Estimates, from a fitted model

# ML-estimated Debye θ [K]; ML-estimated elastic modulus E [GPa]; ML-estimated thermal conductivity k [W/mK]; ML-estimated volume per atom [Å³ per atom]
Zr₄V₂O: 293 139 4.5 17.48
KGe₄: 272 63 18 24.3
Eu₅B₆Sn₉ (Cmcm, no. 63): 251 91 8 21.2